| formula | space group | system | functional | remark | result |
|---|---|---|---|---|---|
| Ca4MnN2 | Cmcm | - | ML-r2SCAN meta-GGA | - | enthalpy of formation -0.7 eV atom⁻¹ |
| Na9SbSn2S12 | I-42m | at 300 K | ML-r2SCAN meta-GGA | - | κ_lat without phonon-isotope scattering 0.5 W/m-K |
| tetragonal Gd₂IrHg(110) slab | P4/mmm | - | ML-r2SCAN+rVV10 | - | surface formation energy 1.2 J m-2 |
| B3 MgTe | - | migration of the magnesium vacancy, ion charge: 2, path: the easiest | ML-HSE06 on a learned potential's paths | - | migration energy barrier 0.7 eV |
| Ni3PdIn4 | P4/mmm | (111) surface | ML-r2SCAN meta-GGA | - | WF 4.4 eV |
| monoclinic Ba₂NaScSe₄ | P2/m | - | ML-r2SCAN+rVV10 | - | effective hole mass 0.8 m_e |
| triclinic MnSn₂TeO₇ | P1̄ | neutral oxygen-site vacancy, O-rich | ML-r2SCAN+U | - | formation energy 3.1 eV |
| Al₂O₃–Ga₂O₃–SnO₂ glass (48.6 mol% Al₂O₃, 41.9 mol% Ga₂O₃, 9.5 mol% SnO₂) | - | - | ML-r2SCAN+rVV10 | a learned potential made the glass | density ρ 4.3 g/cm³ |
| MgMoN₂(101̄0)/BaSnO₃(100) heterojunction | - | - | ML-r2SCAN+rVV10 with HSE06 band edges | - | Ev(MgMoN₂) - Ev(BaSnO₃) 3.5 eV |
| tetragonal CaCoC | P4/nmm | - | ML-r2SCAN+rVV10 | - | bulk modulus B 78 GPa |
| hexagonal Mg₂Zn | P6̄m2 | neutral zinc-site vacancy, Zn-rich | ML-r2SCAN meta-GGA | - | formation energy 0.6 eV |
| In4Ni3 | C2/c | (110) surface | ML-r2SCAN+rVV10 | - | surface formation energy 1.3 J m-2 |
| Dy4PbSb3 | Pm-3m | (100) surface | ML-r2SCAN meta-GGA | - | surface formation energy 0.6 J m-2 |
| hexagonal Ta₂TeSe₃(112̄1) slab | P6̄m2 | - | ML-r2SCAN meta-GGA | - | surface formation energy 0.4 J m-2 |
| BiGaO3/Ba0.5Ca0.5GeO3 on GdScO3(001) | - | - | an ML model of a dielectric-dependent hybrid + SOC | this method failed a lab check | Ec(Ba₀.₅Ca₀.₅GeO₃) - Ec(BiGaO₃) -2.1 eV |
| tetragonal Sr₄AsSe₂Cl | I4/mmm | - | ML-r2SCAN meta-GGA | - | high-frequency dielectric constant ε∞ (r2SCAN) 5.0 |
| amorphous ZnO/InAs gate stack | - | - | ML-r2SCAN with hybrid band edges | a learned potential made the glass; this method failed a lab check | ΔEc (ZnO relative to InAs) 0.9 eV |
| Hf₀.₈₂Al₀.₁Mg₀.₀₈O₀.₃₁N₁.₀₄ glass | - | - | ML-r2SCAN meta-GGA | a learned potential made the glass | dielectric constant κ (static) 24 |
| K3Ba2RaTl3O9 | C2/c | - | ML-r2SCAN meta-GGA | - | average electron effective mass 0.5 m_e |
| ZrMnGe | P4/nmm | (102) surface | ML-r2SCAN meta-GGA | - | surface formation energy 1.8 J m-2 |
| Nb3AsS3 | P63/m | (10-11) surface | ML-r2SCAN+rVV10 | - | surface formation energy 1.2 J m-2 |
| Li4BaSb2 | R-3m | - | ML-HSE06 hybrid DFT | - | predicted band gap 1.1 eV |
| triclinic Ag₂ScRuO₅(101) slab | P1 | - | ML-r2SCAN meta-GGA | - | surface formation energy 0.9 J m-2 |
| cubic Sr₅Cu₆O₈(111) slab | Im3̄m | - | ML-r2SCAN meta-GGA | - | ionization potential 3.7 eV |